# Output of a DFT surrogate for real and hypothetical materials (not simulated directly)

When P vacancy in BeSiAsP (space group I212121) (in the growth that favours it most) is calculated with ML-r²SCAN with HSE06 band edges (remark: further charges may be stable), the formation energy with Fermi level at valence band top (charge 0) is 2.72 eV.

We ran ML-r²SCAN+rVV10 with HSE06 band edges on an O atom occupying a F lattice site (O_F) in BiMgBaF (space group P4/nmm, #129) (under the most favorable growth conditions for the defect) (remark: further charges may be stable) and found that its formation energy with Fermi level at valence band top (charge 0) is 2.16 eV.

We ran ML-r²SCAN with HSE06 band edges on a Mg atom occupying a Cu lattice site (Mg_Cu) in HgCu2GeSeS3 (space group Cm, #8) (under the most favorable growth conditions for the defect) (remark: further charges may be stable) and found that its formation energy with Fermi level at valence band top (charge 0) is 0.92 eV.

When a Se atom occupying an I lattice site (Se_I) in ThCs2I6 (space group Fm-3m, #225) (under the most favorable growth conditions for the defect) is calculated with ML-r²SCAN+rVV10 with HSE06 band edges (remark: further charges may be stable), the formation energy with Fermi level at valence band top (charge 0) is 1.46 eV.

When a vacant P site (Va_P) in ordered ZnSnAs1.5P0.5 (space group R-3m, #166) (under the most favorable growth conditions for the defect) is calculated with ML-r²SCAN with HSE06 band edges (remark: further charges may be stable), the formation energy with Fermi level at valence band top (charge 0) is 1.35 eV.

We ran ML-r²SCAN with HSE06 band edges on interstitial H (H_i) in In2CuAgS4 (space group I-42m, #121) (under the most favorable growth conditions for the defect) (remark: further charges may be stable) and found that its formation energy with Fermi level at valence band top (charge 0) is 1.63 eV.

When a Pm atom occupying a Cd lattice site (Pm_Cd) in CdTe (space group F-43m, #216) (under the most favorable growth conditions for the defect) is calculated with ML-r²SCAN+rVV10 with HSE06 band edges (remark: further charges may be stable), the formation energy with Fermi level at valence band top (charge 0) is 1.80 eV.

When Al on Sn's site in Ag2SnTeSe2 (space group Cmc21) (in the growth that favours it most) is calculated with ML-r²SCAN+rVV10 with HSE06 band edges (remark: further charges may be stable), the formation energy with Fermi level at valence band top (charge 0) is 0.79 eV.

When interstitial H in Ca2GaSiN (space group P21/m) (in the growth that favours it most) is calculated with ML-r²SCAN+rVV10 with HSE06 band edges (remark: further charges may be stable), the formation energy with Fermi level at valence band top (charge 0) is 0.99 eV.

We ran ML-r²SCAN with HSE06 band edges on interstitial Li (Li_i) in Nb2O5 (space group C2/m, #12) (under the most favorable growth conditions for the defect) (remark: further charges may be stable) and found that its formation energy with Fermi level at valence band top (charge 0) is 0.93 eV.

We ran ML-r²SCAN with HSE06 band edges on a C atom occupying a P lattice site (C_P) in CdP4 (space group P21/c, #14) (under the most favorable growth conditions for the defect) (remark: further charges may be stable) and found that its formation energy with Fermi level at valence band top (charge 0) is 2.04 eV.

When I on Te's site in As2Te3 (space group Ia-3) (in the growth that favours it most) is calculated with ML-r²SCAN+rVV10 with HSE06 band edges (remark: further charges may be stable), the formation energy with Fermi level at valence band top (charge 0) is 1.50 eV.